{"formula": "ML WSi2N4 on a hafnium nitride (100) electrode", "xc": "ML-r²SCAN+rVV10 with HSE06 band edges", "remark": "this method failed a lab check", "Φ_Bn [eV]": -0.02}